Calculated results with some random noise added

formula; space group; case; functional; remark; result
beta-SiC; -; H atom at an interstitial site; approximate HSE06; -; (+1/-1) level measured from the valence band maximum 1.39 eV
monoclinic ZrO2; P21/c; substitutional Ge on the Zr site as a nearest neighbour of C on the O sublattice; approximate HSE06; some electrons of C_O–Ge_Zr(-4) may be the host's own; transition level above valence band (-2/-4) 5.01 eV
monoclinic HfO2; -; V_O defect in the first coordination shell of Sc substituting for Hf; approximate HSE06; at or just beyond a band edge in HSE06; transition level above valence band (-2/-3) 5.81 eV
α-CaF2; -; nearest-neighbor pair of a missing Ca atom and the Ca vacancy; approximate HSE06; "v_Ca–v_Ca(-3) may not be converged; v_Ca–v_Ca(-4) may not be converged"; transition level above valence band (-3/-4) 3.53 eV
zinc-blende ZnTe; -; vacancy of Zn next to interstitial H; approximate HSE06; -; transition level above valence band (0/-1) 0.33 eV
α-Al2O3; -; single Si atom replacing Al adjacent to the Cl-on-O substitution; approximate HSE06; -; thermodynamic +2/0 level above the valence band 6.43 eV
α-quartz SiO2; -; interstitial Na; approximate HSE06; the host may rearrange around Na_i(-1); transition level above valence band (+1/-1) 6.34 eV
wurtzite AlN; -; O at a N site next to a Si_Al substitution; approximate HSE06; -; 0/-1 charge-state transition energy above the VBM 5.2 eV